1. SiHg3Au2O4F12 (Cc): ML-r²SCAN+rVV10 electron effective mass m* 3.0 mₑ
2. thallium niobate (P-31c): ML-r²SCAN+rVV10 electron effective mass m* 1.29 mₑ
3. MnGeF6 (P2_1/c): ML-r²SCAN+U electron effective mass m* 0.61 mₑ
4. NaBaScGe2O7 (P4mm): ML-DFT (r2SCAN) electron effective mass m* 0.45 mₑ
5. BaSrCa2B2O8 (P1): ML-r²SCAN+U electron effective mass m* 1.97 mₑ
6. Li8HfSb4 (Fd-3m): ML-r²SCAN+rVV10 electron effective mass m* 0.76 mₑ
7. K2CdV2O6F2 (Cm): ML-DFT (r2SCAN) electron effective mass m* 7.7 mₑ
8. Fr2RbCeF6 (Fm-3m): ML-r²SCAN+rVV10 electron effective mass m* 0.48 mₑ
9. Sc4TiO4Se4 (C2/m): ML-DFT (r2SCAN) electron effective mass m* 0.45 mₑ
10. SmBaO4 (I4_122): ML-r²SCAN+U electron effective mass m* 3.2 mₑ
11. RbNa2MgBi3 (P1): ML-r²SCAN+rVV10 electron effective mass m* 0.30 mₑ
12. Na2ZnGeO4 (P-1): ML-DFT (r2SCAN) electron effective mass m* 0.40 mₑ